None of the values below was calculated or measured; each is a machine-learned estimate of what the named method would yield. Some random noise has been added.

If ML-predicted hybrid DFT (HSE06) is used for the (Cuᵢ + Niᵢ) complex in wurtzite beryllium oxide (P6₃mc, no. 186), the resulting Eb (neutral defects, positive = bound) is about 1.7 eV.
Applied to a film of Ga (010) on rock salt-structured NaF (001) with chromium at an areal density of 4.8 nm^-2 at the interface (remark: not checked against measurements), ML-predicted DFT (r2SCAN) gives the work of separation after relaxation as 0.1 J/m^2.
Estimated relaxed separation work (lower of the values for leaving the impurity on the film or on the substrate) for a film of Re (0001) on rutile-structured SnO2 (101) with 10.1 atoms of nitrogen per square nanometre at the interface (remark: this method failed a lab check: a work of adhesion's change between two substrates) (ML-predicted r²SCAN+rVV10): 0.8 J/m^2.
Next is $\mathrm{C_{O}}$–$\mathrm{Co_{i}}$ in tetragonal GeO$_2$, where ML-predicted hybrid DFT (HSE06) puts the complex binding energy for neutral defects (energy released on pairing) at 4.00 eV.
If you need the interstitial trapping energy for the Mn_i defect trapped by a cluster of four Mg substituted next to a vacancy in Ge (remark: all defects neutral), ML-predicted hybrid DFT (HSE06) gives 2.3 eV.
We consider nitrogen substituting for Ge at the Ge (100) face beneath a layer of NiSi (remark: an idealized interface), for which the ML-predicted DFT (r2SCAN) dopant segregation energy is -1.91 eV.
When a layer of Sn (100) on a substrate of Ti-terminated Mn5Si3-structured Ti5Si3 (0001) with 3.5e14 atoms/cm² of fluorine sandwiched between them (remark: this method has passed no lab check, and failed one on pairs that react) is treated with ML-predicted r²SCAN+rVV10, the relaxed work of separation is 1.47 J/m^2.
Our ML-predicted hybrid DFT (HSE06) estimate of the E_bind (neutral pair from neutral constituents, positive = bound) for a vacancy on the Ga sublattice paired with substitutional Se on the N site in GaN is 4.80 eV.
